Rough figures, taken from calculations and perturbed at random

According to approximate HSE, O hopping between interstitial positions in BAs (boron monoarsenide) (#216) (zinc-blende, neutral) has a three-dimensional migration energy of 2.5 eV.

At the approximate HSE level, a F–Li defect pair (F_O–Li_Ga) in β-gallia (#12) shows a trap level Et − Ev (1+/0) of 1.06 eV.

According to approximate HSE, P hopping between interstitial positions in LaAlO3 (lanthanum aluminum oxide) (#167) (rhombohedral, +5 charge state) (remark: r2SCAN's barrier changed by +0.54 eV from the smaller supercell to the larger, so it may not be converged in the cell's size) has a three-dimensional migration energy of 1.54 eV.

At the approximate HSE level, a defect pair of B substituting for C and vanadium substituting for Si in 4H-carborundum (#186) shows a trap level Et − Ev (0/1−) of 2.01 eV.

According to approximate HSE, Zr hopping between interstitial positions in BN (boron nitride) (#216) (zinc-blende, +2 charge state) has a three-dimensional migration energy of 3.84 eV.

At the approximate r²SCAN level, B hopping between interstitial positions in GaP (gallium monophosphide) (+1 charge state) shows a three-dimensional migration energy of 0.9 eV.

At the approximate HSE level, Ca on Y's site next to interstitial H in cubic Y2O3 (Ia-3) shows a binding energy Eb (Ca_Y^× + H_i^• → (Ca_Y-H_i)^•, positive means attraction) of -0.06 eV.

At the approximate HSE level, Si on Hf's site next to a vacancy of Hf in HfO2 (Pca21) (remark: Si_Hf–v_Hf(-4) may not be converged; v_Hf(-4) may not be converged; v_Hf can rearrange into a lower defect) shows a binding energy Eb (Si_Hf^× + Vac_Hf′′′′ → (Si_Hf-Vac_Hf)′′′′, positive means attraction) of 1.39 eV.

According to approximate HSE, a W–vacancy defect pair (W_Mo–Vac_Mo) in molybdenite (molybdenum(IV) sulfide) (#194) (remark: W_Mo–v_Mo(-3) may not be converged; v_Mo(-3) may not be converged) has a binding energy Eb (W_Mo^× + Vac_Mo′′′ → (W_Mo-Vac_Mo)′′′, positive means attraction) of -0.2 eV.

According to approximate HSE, an Al–F defect pair (Al_Zr–F_O) in ordered Hf0.5Zr0.5O2 (#7) (ordered alloy) has a trap depth Ec − Et (1+/0) of 5 eV.

According to approximate HSE, Ga-vacancy-assisted migration of Ga-site B in GaAs (gallium monoarsenide) (-3 charge state) has a three-dimensional migration energy of 2.51 eV.

At the approximate HSE level, a Ga–Li defect pair (Ga_Al–Li_Al) in AlN (aluminium nitride) shows a binding energy Eb (neutral defects, positive means attraction) of 0.23 eV.